Estimates for ideal, clean interfaces

At the surrogate r²SCAN+rVV10 level, the Ba₃P₁₄ (010)/BaTe₂ (112) interface shows a W_sep of 0.66 J/m^2. According to surrogate r²SCAN+rVV10, the NaErS₂ (10-14)/In₄Se₃ (100) interface has a W_sep of 0.83 J/m^2. According to surrogate r²SCAN+rVV10, the BaZnO₂ (10-12)/AuBr (001) interface has a W_sep of 0.38 J/m^2. According to surrogate r²SCAN+rVV10, the ZrRu (100)/PaIr₃ (100) interface has a W_sep of 5.67 J/m^2. At the surrogate r²SCAN+rVV10 level, the TbZn (111)/Cr₂O₃ (0001) interface (remark: this method failed a lab check: work of separation) shows a W_sep of 3.78 J/m^2. At the surrogate r²SCAN+rVV10 level, the KNbO₃ (010)/Mg₂Sn (110) interface shows a W_sep of 1.44 J/m^2. According to surrogate r²SCAN+rVV10, the NdHg (100)/HfS₂ (0001) interface (remark: this method failed a lab check: work of separation) has a W_sep of 2.07 J/m^2. At the surrogate r²SCAN+rVV10 level, the CdP₂ (110)/SrZnF₄ (001) interface shows a W_sep of 0.64 J/m^2. At the surrogate r²SCAN+rVV10 level, Fddd TiGe2(010) on Fddd TiSi2(010) shows a W_sep of 2.83 J/m^2. At the surrogate r²SCAN+rVV10 level, the Co₂MnAl (100)/MgF₂ (110) interface (remark: this method failed a lab check: work of separation) shows a W_sep of 0.86 J/m^2. At the surrogate r²SCAN+rVV10 level, Pm-3m ErMg(110) on Fd-3m YPt2(111) shows a W_sep of 3.43 J/m^2. According to surrogate r²SCAN+rVV10, Fm-3m Ag(111) on Fm-3m LiF(100) (remark: this method failed a lab check: work of separation) has a W_sep of 0.33 J/m^2.